Rough figures, taken from calculations and perturbed at random.

Within approximate DFT-HSE06, the E<sub>b</sub> for neutral defects (positive means attraction) for the O<sub>N</sub>–B<sub>Ga</sub> pair in wurtzite GaN (P6<sub>3</sub>mc) comes to 0.8 eV.
Q: What is the approximate PBE0 E<sub>b</sub> for (Sn<sub>Ga</sub>-Vac<sub>Ga</sub>)<sup>0</sup> formed from Sn<sub>Ga</sub><sup>+</sup> + Vac<sub>Ga</sub><sup>-</sup> (positive means attraction) for Sn on Ga's site next to a vacancy of Ga in β-Ga2O3 (C2/m) (remark: Sn_Ga–v_Ga can rearrange into a lower defect; v_Ga can rearrange into a lower defect)? A: 0.48 eV.
Within approximate HSE06+SOC, the valence band discontinuity ΔE<sub>v</sub> (positive if higher in the first layer) for the InAs–GaSb heterointerface, strained to Al<sub>0.125</sub>Ga<sub>0.875</sub>Sb (110) comes to -0.46 eV.
Estimated (0/-) defect level below the bottom of the conduction band for the N<sub>i</sub> defect in w-AlN (approximate DFT-HSE06): about 2.51 eV.
Note that the approximate r2SCAN+rVV10 with HSE06 band edges valence band discontinuity ΔE<sub>v</sub> (positive if higher in the bottom layer) for 1L-PtTeSe/1L-PtSe<sub>2</sub> (remark: this method failed a lab check: barrier for holes) is about -0.72 eV.
We report the approximate DFT-r2SCAN energy to transfer the dopant from the InP interior to the interface for N in place of As or P at the interface of In0.5Ga0.5As on InP(001) (1.43×10¹⁴ per cm²) as 0.13 eV.
For indium substituted for silicon at site 1 (next to 2 Ge and 2 Si) in atomic plane 4 of wide sample 7 of an amorphous Ti<sub>0.50</sub>(Si,Ge)0.50 contact on Si<sub>0.5</sub>Ge<sub>0.5</sub>, approximate HSE06+SOC gives the energy change on segregation from the bulk as -0.38 eV.
The approximate DFT-HSE06 value of the E<sub>b</sub> for (Ti<sub>Mg</sub>-Vac<sub>Mg</sub>)<sup>-</sup> formed from Ti<sub>Mg</sub><sup>+</sup> + Vac<sub>Mg</sub><sup>2-</sup> (positive means attraction) for the Vac<sub>Mg</sub>–Ti<sub>Mg</sub> pair in rock-salt MgO is about 1.22 eV.
